Mg2NF [R-3m] | ML-r2SCAN | electronic permittivity: 3.51
Th2Nb2Po7PdO25 [P21/c] | ML-r2SCAN | formation energy: -1.86 eV/atom
amorphous Hf-Pb-Si-Zr-O (cation ratio Hf:Pb:Si:Zr = 62:15:14:9) | ML-r2SCAN+rVV10 (remark: a learned potential made the glass) | Young's modulus: 106 GPa
crystalline MoNbC2 on amorphous SiO2 | ML-r2SCAN (remark: a learned potential made the glass) | unrelaxed work of separation: 0.65 J/m²
NbAsF10 [P-1] | ML-HSE06 | electronic permittivity: 2.04
amorphous germanium-silicon-sulfur (66 at.% Ge, 10 at.% Si and 24 at.% S) | ML-r2SCAN+rVV10 (remark: a learned potential made the glass) | density: 4.22 g/cm³
amorphous Ta-La-Ge-O (cation ratio Ta:La:Ge = 58:21:21) | ML-r2SCAN (remark: a learned potential made the glass) | static dielectric constant: 16.8
ZnSiSb2 [Pna21] | ML-r2SCAN, quasi-harmonic to first order | mean linear thermal expansion at 300 K by r2SCAN: 7.3 10⁻⁶/K
PaOBr2 [R3m], (10-11) face | ML-r2SCAN+rVV10 | surface energy: 0.38 J/m2
FeIn [P4/mmm], (100) surface | ML-r2SCAN | surface energy: 0.97 J/m2
intermetallic ScAl [Pm-3m], (210) face | ML-PBEsol | work function: 3.69 eV
MgAl2Cr2FeSe4O4 [C2/m] | ML-r2SCAN | estimated band gap: 0.21 eV